Machine-learning estimates, not calculations

Formula; Space group; Case; Theory; Remark; Result
rutile SnO2; P42/mnm; substitutional Se on the O site in the first coordination shell of a single Mg atom replacing Sn; estimated HSE06; -; complex binding energy for total charge +4 4.45 eV
SiC; P63mc; scandium hopping via vacancies, 4H, on Si's site, paired with a vacancy of Si, charge +3; ML-predicted r2SCAN; -; rate-limiting migration barrier 4.3 eV
monoclinic ZrO2; -; complex of one Be atom in place of a host Zr atom and the Al_Zr substitutional defect at nearest-neighbour separation; estimated HSE06; shallow levels aren't counted; transition level above valence band (+2/+1) 0.49 eV
α-quartz SiO2; -; substitutional Y on the Si site paired with one Te atom in place of a host O atom at nearest-neighbour distance; estimated HSE06; shallow levels aren't counted; thermodynamic 0/-1 level above the valence band 3.92 eV
monoclinic HfO2; P21/c; single La atom replacing Hf directly beside a single Fe atom replacing Hf; ML-estimated HSE06; -; binding energy (positive if they attract) (Fermi level at the host's own trapped hole's level) 0.38 eV
HfZrO4; Pc; B on Zr's site next to interstitial H, an ordered alloy; ML-HSE06; shallow levels aren't counted; transition level above valence band (0/-2) 4.2 eV
cubic diamond (C); -; N on C's site next to interstitial F; ML-predicted HSE06; -; association energy for N_C(0) + F_i(-1) → N_C–F_i(-1) 1.06 eV
InGaZnO4; P2/m; Al on Zn's site next to La on In's site, an ordered alloy; ML-estimated HSE06; -; binding energy, neutral complex from neutral partners 0.06 eV